Surrogate-model predictions

We ran ML-predicted r²SCAN+rVV10 on the tetragonal TiAlN2(001) [rock salt (100)]/orthorhombic CaAg(001) interface and found that its ideal work of separation is 1.2 J m⁻².
When the B-terminated scandium diboride (11−21)/CuPd(110) interface is calculated with ML-predicted r²SCAN+rVV10 (remark: this method has passed no lab check, and failed one on pairs that react), the ideal work of separation is 4 J m⁻².
When the cubic rhodium(111)/monoclinic tantalum diantimonide (20-1) interface is calculated with ML-predicted r²SCAN+rVV10, the ideal work of separation is 3 J m⁻².
When the rhombohedral bismuth ferrite (11-20)/orthorhombic bismuth metasilicate (110) interface is calculated with ML-predicted r²SCAN+rVV10, the ideal work of separation is 1.2 J m⁻².
We ran ML-predicted r²SCAN+rVV10 on the barium tungstate (001)/osmium(0001) interface (remark: this method failed a lab check: a work of adhesion's change between two substrates) and found that its ideal work of separation is 0.9 J m⁻².
We ran ML-predicted r²SCAN+rVV10 on R-3m NiBr2(0001) on Pm-3m Rb3AuO(110) and found that its ideal work of separation is 0.3 J m⁻².
We ran ML-predicted r²SCAN+rVV10 on Cmce Ga(100) on P63mc CdSe(0001)A (remark: this method failed a lab check: work of separation) and found that its ideal work of separation is 0.8 J m⁻².
When the hexagonal erbium(0001)/cubic YbPd(111) interface is calculated with ML-predicted r²SCAN+rVV10, the ideal work of separation is 2.8 J m⁻².
When the cubic silver(111)/tetragonal AgLaOS(001) interface is calculated with ML-predicted r²SCAN+rVV10 (remark: this method failed a lab check: work of separation), the ideal work of separation is 1.4 J m⁻².
We ran ML-predicted r²SCAN+rVV10 on the rhombohedral diyttrium carbide (0001)/cubic niobium monoxide (100) interface and found that its ideal work of separation is 2.3 J m⁻².
We ran ML-predicted r²SCAN+rVV10 on the cubic potassium selenide (110)/tetragonal bismuth oxyfluoride (001) interface and found that its ideal work of separation is 0.5 J m⁻².
We ran ML-predicted r²SCAN+rVV10 on Fm-3m Ag(111) on I4/mcm CuAl2(101) and found that its ideal work of separation is 2.1 J m⁻².
We ran ML-predicted r²SCAN+rVV10 on the cubic lanthanum aluminate (110)/orthorhombic calcium metaniobate (010) interface and found that its ideal work of separation is 1.9 J m⁻².
When the cubic ruthenium aluminide (111)/cubic platinum(111) interface is calculated with ML-predicted r²SCAN+rVV10, the ideal work of separation is 4.7 J m⁻².
We ran ML-predicted r²SCAN+rVV10 on the tetragonal yttrium disilicide (001)/cubic lead titanate (100) interface (remark: this method failed a lab check: work of separation) and found that its ideal work of separation is 1.5 J m⁻².
When the orthorhombic zirconium digermanide (010)/monoclinic SrGa4O7(110) interface is calculated with ML-predicted r²SCAN+rVV10 (remark: this method failed a lab check: work of separation), the ideal work of separation is 2 J m⁻².
We ran ML-predicted r²SCAN+rVV10 on the cubic tetrairon nitride (100)/orthorhombic zinc monoarsenide (100) interface (remark: this method failed a lab check: work of separation) and found that its ideal work of separation is 2.7 J m⁻².
We ran ML-predicted r²SCAN+rVV10 on I-4 Cu2ZnSnS4(100) on P-4m2 Si3Ge(110) [diamond structure (100)] and found that its ideal work of separation is 1.3 J m⁻².
When the hexagonal tantalum diboride (10-11)/orthorhombic AuSn4(001) interface is calculated with ML-predicted r²SCAN+rVV10, the ideal work of separation is 1.2 J m⁻².
We ran ML-predicted r²SCAN+rVV10 on the monoclinic tantalum diarsenide (10-1)/orthorhombic molybdenum diphosphide (021) interface and found that its ideal work of separation is 1.4 J m⁻².
When the orthorhombic Pt2Ge3(001)/cubic zirconium carbide (100) interface is calculated with ML-predicted r²SCAN+rVV10, the ideal work of separation is 2.2 J m⁻².
When the cubic niobium-tin(100)/orthorhombic scandium(III) sulfide (001) interface is calculated with ML-predicted r²SCAN+rVV10 (remark: this method failed a lab check: work of separation), the ideal work of separation is 1.9 J m⁻².
When the tetragonal RbAgO(101)/monoclinic tin niobate (100) interface is calculated with ML-predicted r²SCAN+rVV10, the ideal work of separation is 0.8 J m⁻².
We ran ML-predicted r²SCAN+rVV10 on the orthorhombic copper germanide (001)/orthorhombic ZrPtGe(100) interface and found that its ideal work of separation is 3.5 J m⁻².